Learned estimates of DFT results for real and hypothetical materials

When a Tm dopant on a W site in tungsten diselenide (WSe2) (space group P63/mmc) is calculated with ML-r2SCAN+rVV10 with HSE06 band edges (remark: further charges may be stable; 4f levels left out), the charge-state transition level (+/0) referenced to the VBM is 0.01 eV. When a Te self-interstitial in MgCd3Te4 (magnesium cadmium telluride) (space group P-43m) is calculated with ML-DFT-HSE06 (remark: further charges may be stable), the charge-state transition level (+/0) referenced to the VBM is 0.38 eV. When a F dopant on an O site in Y3O4Br (space group Cmcm) is calculated with ML-DFT-HSE06 (remark: further charges may be stable), the charge-state transition level (+/0) referenced to the VBM is 5.38 eV. When a Tm dopant on a Cd site in Cd8GaP15 (cadmium gallium phosphide) (space group P1) is calculated with ML-r2SCAN+rVV10 with HSE06 band edges (remark: further charges may be stable; 4f levels left out), the charge-state transition level (+/0) referenced to the VBM is 1.56 eV.